Machine-learning estimates, not calculations

According to ML-r2SCAN+rVV10, Pt$_{5}$Se$_{4}$(001)/Nb$_{3}$Te$_{4}$(10-10) has a work of separation of 1.3 J/m².
According to ML-r2SCAN+rVV10, Fm-3m Cu(111) on Pmmn Cu3Al(021) has a work of separation of 3.4 J/m².
According to ML-r2SCAN+rVV10, the Ti-terminated 312 MAX-structured Ti$_{3}$AlC$_{2}$(0001)/Rh(001) interface (remark: this method has passed no lab check, and failed one on pairs that react) has a work of separation of 6.3 J/m².
According to ML-r2SCAN+rVV10, Fm-3m Rh(100) on I4/mmm Sr2ZnN2(001) (remark: this method failed a lab check: work of separation) has a work of separation of 1.9 J/m².